Properties predicted by machine learning (not calculations).

When O(As) in Ba₄TiAs₄ in #218 is calculated with ML-hybrid DFT (HSE06) (remark: further charges may be stable), the (+1/0) CTL above the VBM is 1.26 eV.